# Values estimated by a neural network

| compound | functional | remark | effective work function [eV] |
|---|---|---|---|
| BeTa on amorphous HfSiO4 | ML-r2SCAN | a learned potential made the glass; this method failed a lab check | 4.05 |